ML-r2SCAN gives Zr3Mn2Cu [P-62c] a predicted band-gap energy of 0.00 eV.
ML-optB86b-vdW predicts that C2TeSe2 [R3m] has a predicted band-gap energy of 0.05 eV.
ML-r2SCAN predicts that CoMn4S8 [R-3m] has a predicted band-gap energy of 0.00 eV.
ML-r²SCAN+rVV10 predicts that Si2TeSe2 [Cc] has a predicted band-gap energy of 1.90 eV.
ML-r2SCAN gives LaIrPdInGe [P4/nmm] a predicted band-gap energy of 0.00 eV.
ML-r2SCAN predicts that Cs3MgScTlF11 [Imma] has a predicted band-gap energy of 4.21 eV.
ML-r2SCAN predicts that ordered Mg0.5Zn0.5BeSe2 [Pmn21] has a predicted band-gap energy of 3.37 eV.
ML-r2SCAN predicts that Mg6CdCuO8 [P4/mmm] has a predicted band-gap energy of 0.00 eV.